Machine-learning estimates, not calculations

Fd-3m TiW(110) [bcc (110)] on Fm-3m Rh2P(110) by ML-predicted r2SCAN+rVV10 → work of separation W_sep 4.58 J/m²
hexagonal Pt2Si3 (0001) with a hexagonal TiSe (10-10) overlayer by ML-predicted r2SCAN+rVV10 → work of separation W_sep 1.34 J/m²
rhombohedral CaGa2As2 (10-14) with a hexagonal Be (0001) overlayer by ML-predicted r2SCAN+rVV10 (remark: this method failed a lab check: work of separation) → work of separation W_sep 1.13 J/m²
orthorhombic CrB (021) with an orthorhombic Hf3AlN (010) overlayer by ML-predicted r2SCAN+rVV10 → work of separation W_sep 6.09 J/m²
I41/a CaWO4(112) on R-3 YI3(0001) by ML-predicted r2SCAN+rVV10 → work of separation W_sep 0.24 J/m²
bcc Cs (100) with a body-centered cubic V (110) overlayer by ML-predicted r2SCAN+rVV10 → work of separation W_sep 0.7 J/m²
R-3c NdAlO3(10-14) on Pm-3m Sr3BiN(110) by ML-predicted r2SCAN+rVV10 → work of separation W_sep 0.92 J/m²
P63/mmc Co(10-10) on Cmcm Hf3AlN(001) by ML-predicted r2SCAN+rVV10 → work of separation W_sep 4.06 J/m²
Sn-terminated SrSnO3 (010) covered by Li (110) by ML-predicted r2SCAN+rVV10 (remark: this method failed a lab check: a work of adhesion's change between two substrates) → work of separation W_sep 3.09 J/m²
orthorhombic Sr2Ta2O7 (010) with a cubic CoAl (100) overlayer by ML-predicted r2SCAN+rVV10 (remark: this method failed a lab check: work of separation) → work of separation W_sep 1.57 J/m²
I222 Ag2BaSnSe4(010) on P42/mnm ZnF2(110) by ML-predicted r2SCAN+rVV10 → work of separation W_sep 0.49 J/m²
monoclinic TiS3 (001) with a body-centered cubic Li (111) overlayer by ML-predicted r2SCAN+rVV10 (remark: this method failed a lab check: work of separation) → work of separation W_sep 1.9 J/m²
cubic YB12 (111) with a cubic LaRh2 (111) overlayer by ML-predicted r2SCAN+rVV10 → work of separation W_sep 4.53 J/m²
cubic CsAu (110) with an orthorhombic Rh2S3 (001) overlayer by ML-predicted r2SCAN+rVV10 → work of separation W_sep 0.98 J/m²
Sn(100) on N-ended TaN(10−12) (tungsten carbide structure) by ML-predicted r2SCAN+rVV10 (remark: this method has passed no lab check, and failed one on pairs that react) → work of separation W_sep 1.24 J/m²
AlB2-type ThNi2 (0001) with an orthorhombic CaAg (010) overlayer by ML-predicted r2SCAN+rVV10 → work of separation W_sep 2.32 J/m²
hexagonal ZrNi3 (10-10) with a P-Ti3AlC (100) overlayer by ML-predicted r2SCAN+rVV10 → work of separation W_sep 3.92 J/m²
Pm-3m ScAl3(110) on Fm-3m Ag(100) by ML-predicted r2SCAN+rVV10 → work of separation W_sep 2.28 J/m²
orthorhombic Y4C5 (100) with a hexagonal Re (0001) overlayer by ML-predicted r2SCAN+rVV10 → work of separation W_sep 2.27 J/m²
Ta(110) on HfGeO4(112) (scheelite structure) by ML-predicted r2SCAN+rVV10 (remark: this method failed a lab check: a work of adhesion's change between two substrates) → work of separation W_sep 3.09 J/m²
cubic CdTe (110) with a tetragonal Mo3B2 (100) overlayer by ML-predicted r2SCAN+rVV10 (remark: this method failed a lab check: work of separation) → work of separation W_sep 1.68 J/m²
tetragonal Mo2N (001) with a rhombohedral Y2C (0001) overlayer by ML-predicted r2SCAN+rVV10 → work of separation W_sep 2.82 J/m²
orthorhombic RuSb2 (110) with a cubic MnO (100) overlayer by ML-predicted r2SCAN+rVV10 → work of separation W_sep 0.79 J/m²
chalcopyrite MgGeAs2 (001) with a trigonal Ti6O (0001) overlayer by ML-predicted r2SCAN+rVV10 (remark: this method failed a lab check: work of separation) → work of separation W_sep 2.84 J/m²
P6222 NbGe2(10-10) on P-3m1 Pr2O2Se(0001) by ML-predicted r2SCAN+rVV10 (remark: this method failed a lab check: work of separation) → work of separation W_sep 1.4 J/m²
tetragonal CuGaSe2 (110) with a double perovskite Ca3WO6 (010) overlayer by ML-predicted r2SCAN+rVV10 → work of separation W_sep 1.07 J/m²
orthorhombic BaMgF4 (010) with a tetragonal AlInAs2 (112) [zincblende (110)] overlayer by ML-predicted r2SCAN+rVV10 → work of separation W_sep 0.72 J/m²
orthorhombic NiFe2O4 (100) [spinel (110)] with a face-centered cubic Al (100) overlayer by ML-predicted r2SCAN+rVV10 (remark: this method failed a lab check: work of separation) → work of separation W_sep 2.35 J/m²
orthorhombic LaGaO3 (100) with a body-centered cubic Ta (110) overlayer by ML-predicted r2SCAN+rVV10 (remark: this method failed a lab check: work of separation) → work of separation W_sep 2.89 J/m²
I-4 Ni3P(110) on R-3m RbNdO2(0001) by ML-predicted r2SCAN+rVV10 (remark: this method failed a lab check: work of separation) → work of separation W_sep 0.56 J/m²
C-terminated Ti3AlC (111) covered by Pd (111) by ML-predicted r2SCAN+rVV10 (remark: this method has passed no lab check, and failed one on pairs that react) → work of separation W_sep 4.45 J/m²
cubic LaNi2 (110) with a CsCl-type ErMg (110) overlayer by ML-predicted r2SCAN+rVV10 → work of separation W_sep 2.69 J/m²